Surrogate-model predictions for known or invented materials:

| Crystal | Theory | Remark | Ec − EF at the interface [eV] |
|---|---|---|---|
| indium triphosphide contact on zinc oxide (0001̄) | ML-r2SCAN with HSE06 band edges | this method failed a lab check | 0.10 |